Compound; Space group; System; Functional; Remark; (+/0) donor level above the valence band [eV]
MgHg2CdTe4; I-42m; La on Hg's site; ML-r2SCAN+rVV10 with HSE06 band edges; further charges may be stable; 1.12
Cd2ZnS3; Cc; S on Cd's site; ML-r2SCAN+rVV10 with HSE06 band edges; further charges may be stable; 0.74
gallium(III) nitride (GaN); P6_3mc; H_i defect; ML-r2SCAN with HSE06 band edges; further charges may be stable; 2.93
Ag10Si4O13; P-1; Tm on Ag's site; ML-HSE06; "further charges may be stable; 4f levels left out"; 1.59
Ag3BiNa9Nb3O16; R3m; H_i defect; ML-r2SCAN with HSE06 band edges; further charges may be stable; 1.64
calcium metavanadate (CaV2O6); C2/c; Va_V defect; ML-HSE06; further charges may be stable; 1.75
CsLaZnTe3; Cmcm; Te vacancy; ML-HSE06; further charges may be stable; 1.10
GaS; P63/mmc; F on S's site; ML-r2SCAN+rVV10 with HSE06 band edges; further charges may be stable; 1.19
Cs3Li2ZrSb3; P3; Sb vacancy; ML-HSE06; further charges may be stable; 1.07
tetragonal AgCd₂AlO₄; I4̄2m, #121; Dy dopant on an Ag site; ML-HSE06; "further charges may be stable; 4f levels left out"; 1.41
Na2Se; Fm-3m; Cl on Se's site; ML-DD-RSH-CAM; further charges may be stable; 3.94
Au3O6Sc; P-1; C_O defect; ML-r2SCAN with HSE06 band edges; further charges may be stable; 0.96
Ga2O3; C2/m; Mo on Ga's site; ML-HSE06; further charges may be stable; 3.17
BaF7GaZn; P2_1/c; F_i defect; ML-HSE06; further charges may be stable; 0.88
Ba3S4I2; C2/c; Se on I's site; ML-r2SCAN+rVV10 with HSE06 band edges; further charges may be stable; 0.66
AlBaGaTe4; P4/nbm; Hf_Ga defect; ML-DD-RSH-CAM; further charges may be stable; 1.77
SrZn2(CO3)2Cl2; P-1; O vacancy; ML-DD-RSH-CAM; further charges may be stable; 3.94
La2Si2O7; Fd-3m; Si on La's site; ML-DD-RSH-CAM; further charges may be stable; 5.27
AgAl9P4Se8; C2; Si_P defect; ML-r2SCAN+rVV10 with HSE06 band edges; further charges may be stable; 0.22
BaCuScTe2Se; Cmcm; La on Ba's site; ML-r2SCAN+rVV10 with HSE06 band edges; further charges may be stable; 1.01
ordered Sr0.25Ca0.75GeN2; R-3m; La_Sr defect; ML-r2SCAN with HSE06 band edges; further charges may be stable; 2.86
Bi2Se2Te; R-3m; Sr_Se defect; ML-HSE06; further charges may be stable; 0.92
AgCa7O16; P1; v_O defect; ML-DD-RSH-CAM; further charges may be stable; 1.57
O15Ti2V8; C2/c; Ti_i defect; ML-r2SCAN with HSE06 band edges; further charges may be stable; 1.47